Estimates, from a fitted model

For each compound: ML-estimated band gap [electron-volts]; ML-estimated ΔH_f [eV/atom]; ML-estimated Debye temperature [K]; ML-estimated thermal conductivity [W m⁻¹ K⁻¹]; ML-estimated bulk modulus [GPa]
BaAg2Sn0.99Ge0.01S4 = 1.78 -0.90 190 0.58 38
Mg₂Sb₄GeS₁₀ = 1.85 -0.62 240 0.93 31
Cs2Cd3Sn2O8 = 2.85 -1.64 260 1.98 70
Ba₃Ta₂Mn₀.₉₄Fe₀.₀₆O₉ = 2.79 -3.18 390 2.29 140
RhRe₂HfKO₈ = 1.22 -2.06 390 3.48 150
MgBaCO₃F₂ = 6.86 -2.99 390 2.54 63
SSnO3 = 4.22 -1.46 240 2.77 27
SnLaCsS₄ = 2.95 -1.51 180 0.81 22
vanadium(V) sulfide = 0.79 -0.83 330 3.46 41
orthorhombic Sn₀.₀₇Ge₀.₉₃S (Pnma, orthorhombic) = 1.52 -0.35 260 1.32 36
Ce₀.₉Nd₀.₁O₁.₉ = 3.19 -3.80 450 7.9 190
RbPrCS2O10 = 6.78 -2.15 330 1.63 49
Lu₀.₈₇Nd₀.₁₃VO₄ = 3.68 -3.14 400 6.7 140
Nd2TiSe3S2 = 0.76 -1.88 270 1.01 75
LiAl0.3Mo1.7O6 (Fd-3m) = 3.49 -2.20 390 2.36 54
LiCuPO4 = 3.29 -2.15 520 3.80 73
PbAg₂K₂O₄ = 1.88 -0.95 200 1.31 44
WBr₂O₂ = 2.20 -1.44 190 1.93 28
SnTe0.5Se0.35S0.15 = 0.46 -0.37 190 0.62 41
ZnO₀.₉₄N₀.₀₆ = 3.07 -1.70 420 14.7 140
Mg₀.₁Mn₀.₉SiN₂ = 3.69 -1.06 700 11.7 180
SAgBi = 0.48 -0.14 120 0.447 36
As₁.₅Ge₀.₅Os = 0.48 -0.23 330 5.1 160
KYSe2 = 3.27 -2.02 260 3.20 40